# ML estimates

Calculations on Rb₄Co₂PdO₉ in No. 1 with ML-r2SCAN+U yield a hole mass of 18 m_e.
With ML-r2SCAN+rVV10, we obtain for C₁₄H₁₈N₂O₅Zn in No. 15 a hole mass of 8 m_e.
Calculations on NaCaMgAlS4 in P21/c with ML-DFT (r2SCAN) yield a hole mass of 1.8 m_e.
Calculations on LiNb₂V₄O₁₀ in No. 156 with ML-r2SCAN+U yield a hole mass of 7 m_e.
Calculations on SrZnTi2O6 in C2221 with ML-DFT (r2SCAN) yield a hole mass of 2.7 m_e.
Calculations on C₂₄H₂₀Mg₃N₁₀O₁₀ in No. 2 with ML-r2SCAN+rVV10 yield a hole mass of 13 m_e.
Calculations on K₂TiSe₃ in No. 12 with ML-DFT (r2SCAN) yield a hole mass of 1.1 m_e.
With ML-r2SCAN+rVV10, we obtain for Cs2SnAs2S6 in P-3m1 a hole mass of 1.4 m_e.
With ML-DFT (r2SCAN), we obtain for natrochalcite (NaCu₂H₃S₂O₁₀) a hole mass of 7 m_e.
Calculations on Bi₂PdAuO₆ in No. 14 with ML-DFT (r2SCAN) yield a hole mass of 2.1 m_e.
Calculations on Cd₃Zn₂TeSe₄ in No. 5 with ML-DFT (r2SCAN) yield a hole mass of 0.6 m_e.
Calculations on Na3Sc2Tl3S6 in P21 with ML-r2SCAN+rVV10 yield a hole mass of 1.3 m_e.
Calculations on MgZn6Hg5S12 in P-1 with ML-DFT (r2SCAN) yield a hole mass of 1.0 m_e.
With ML-DFT (r2SCAN), we obtain for Mg₆Sn₂Si in No. 71 a hole mass of 0.31 m_e.
Calculations on CaAgAsO₄ in No. 82 with ML-DFT (r2SCAN) yield a hole mass of 5 m_e.
Calculations on Cs₃Rb₂Ba₁₀Sb₃Se₁₈O₂ in No. 167 with ML-DFT (r2SCAN) yield a hole mass of 6 m_e.